Estimates, from a fitted model

For each compound: ML-estimated refractive index n; ML-estimated fundamental gap [eV]; ML-estimated thermal conductivity [W/(cm K)]; ML-estimated enthalpy of formation ΔH_f [eV/at.]
Tm4Sr3O9 is 1.90, 5.57, 0.0218, -3.64
Rb2Sr2Cr3O12 is 1.83, 2.50, 0.0161, -2.29
KEu(MoO4)2 is 1.89, 3.31, 0.0282, -2.53
Eu0.1Yb0.9F3 is 1.53, 5.14, 0.0227, -4.19
Sr2MgP2(H2O5)2 is 1.64, 7.45, 0.0162, -2.50
Ba4NaNd8Al2Cl3O18 is 1.97, 4.72, 0.0157, -3.40
CH4CoBr3 is 1.86, 3.11, 0.0147, -0.37
Cs2Mg2S3O12 is 1.55, 7.49, 0.0145, -2.19